Neural-network predictions for materials that may not exist (not calculations):

Ru(0001) on SiO2(100) (rutile structure) by ML-r2SCAN+rVV10 with HSE06 band edges => electron barrier 2.78 eV
In(101) on MgF2(110) (rutile structure) by ML-r2SCAN+rVV10 with HSE06 band edges => electron barrier 2.33 eV
Cd(0001) bonded to LiNbO3(11−20) by ML-r2SCAN+rVV10 with HSE06 band edges => electron barrier 0.53 eV
Ni(001) bonded to K-terminated KMgF3(001) by ML-r2SCAN+rVV10 with HSE06 band edges => electron barrier 5.58 eV
Na(110) bonded to NaF(110) by ML-r2SCAN+rVV10 with HSE06 band edges => electron barrier 1.67 eV
Sn(100) bonded to α-silicon nitride-type Si3N4(10−10) by ML-r2SCAN+rVV10 with HSE06 band edges => electron barrier 3.97 eV
Ir(111) bonded to Hf-terminated SrHfO3(101) by ML-r2SCAN+rVV10 with HSE06 band edges => electron barrier 3.20 eV
Bi(0001) bonded to Sr-terminated SrHfO3(101) by ML-r2SCAN+rVV10 with HSE06 band edges => electron barrier 3.53 eV
Pd(001) on GaN(10−10) (wurtzite structure) by ML-r2SCAN+rVV10 with HSE06 band edges => electron barrier 1.79 eV
Cu3Au(111) bonded to diamond-type C(111) by ML-r2SCAN+rVV10 with HSE06 band edges => electron barrier 3.81 eV
Al(111) bonded to CaWO4(001) by ML-r2SCAN+rVV10 with HSE06 band edges => electron barrier 0.79 eV
Cd(0001) on SiO2(001) (α-cristobalite structure) by ML-r2SCAN+rVV10 with HSE06 band edges => electron barrier 3.26 eV
Co(0001) bonded to YTaO4(010) by ML-r2SCAN+rVV10 with HSE06 band edges => electron barrier 1.20 eV
Ag(001) bonded to PbWO4(001) by ML-r2SCAN+rVV10 with HSE06 band edges => electron barrier 1.09 eV
Cu(111) bonded to CaWO4(001) by ML-r2SCAN+rVV10 with HSE06 band edges => electron barrier 1.21 eV
Ni(001) on PbF2(111) (fluorite structure) by ML-r2SCAN+rVV10 with HSE06 band edges => electron barrier 2.37 eV